# Machine-learning estimates for known or invented materials (not first-principles results)

According to ML-HSE06, K2Zr(PO4)2 in P-3 has an estimated band gap of 6.38 eV.
According to ML-HSE06, Na<sub>2</sub>Cu<sub>2</sub>PoBr<sub>6</sub> in P-1, triclinic has an estimated band gap of 1.88 eV.
According to ML-HSE06, Sr<sub>4</sub>CaHfNb<sub>2</sub>O<sub>12</sub> in R-3m, rhombohedral has an estimated band gap of 4.28 eV.
At the ML-HSE06 level, Cs<sub>2</sub>Al<sub>2</sub>OSe<sub>3</sub> in P-42m, tetragonal shows an estimated band gap of 3.51 eV.